Machine-learning estimates, not calculations

{"formula": "lutetium monosulfide (100) grown on pentaniobium trisilicide (110)", "xc": "ML-estimated r2SCAN+rVV10", "ideal work of separation [J m⁻²]": 2.1}